crystal; space group; functional; largest thickness coupling k2 [%]
BaGeSe2; Pmc21; ML-r²SCAN+rVV10 and r²SCAN; 0.6
SnAlO3; R3; ML-r²SCAN+U and HSE06; 3.3
BaGeMn2S6; P1; ML-r²SCAN; 4.9
B3Ga5HfO14; P321; ML-r²SCAN; 0.2